formula; symmetry; method; remark; result
(0001) HoMg2Zn9 surface; R-3m; ML-r2SCAN; -; work function φ 3.95 eV
DyMn6Ga4Ge9; C2/m; ML-r2SCAN; -; direction-averaged coefficient of linear thermal expansion (CLTE) at 300 K 16.9 ×10⁻⁶ K⁻¹
NaLi2MgCaTaN4; P21; ML-HSE06; -; predicted band gap E_g 3.92 eV
P6_3/mmc InGaO3 (11-20)/I-42m Cu2ZnGeSe4 (101) interface; -; ML-r2SCAN+rVV10; this method failed a lab check; ideal work of separation (W_sep) 0.93 J/m^2